# ML estimates (not calculations)

formula	symmetry	case	theory	remark	E_vac − E_VBM [eV]
NiCoCrNbO6	R-3	(0001) surface, from the bulk band edges	ML-HSE06	-	5.85
SrCuIF	P4/nmm	(102) surface, from the bulk band edges	ML-HSE06	-	4.07
gadolinium neodymium oxide (GdNdO3)	No. 62	(110) surface plane, from the bulk band edges	ML-HSE06	4f levels left out	5.25
magnesium mercury sulfide (MgHgS2)	No. 26	(010) surface plane, from the bulk band edges	ML-r2SCAN+rVV10	-	6.49